Output of a DFT surrogate for real and hypothetical materials (not simulated directly).

When Ba3CaH7 (Cmcm) is calculated with ML-DFT (r2SCAN), the magnetic moment is 0.012 μB per atom.